Estimates, from a fitted model

Recall that the ML-estimated fundamental gap of osmium ruthenium phosphide (Os0.85Ru0.15P2) is 0.63 electronvolts. Recall that the ML-estimated fundamental gap of indium copper selenide (In1.23Cu0.77Se2.1) is 0.99 electronvolts. Recall that the ML-estimated fundamental gap of Cu0.45Al0.9Se2.55 is 2.25 electronvolts. Recall that the ML-estimated fundamental gap of K2NiP2O7 is 4.76 electronvolts.